Machine-learning estimates, not calculations

crystal	symmetry	system	theory	migration barrier [eV]
SiC	F-43m	Li migration by the vacancy mechanism, 3C, on Si's site, paired with a vacancy of Si, charge +1	ML-estimated HSE06	5.02
zincblende zinc telluride	-	H$_{\mathrm{i}}$ migration, singly negative	surrogate r²SCAN	0.85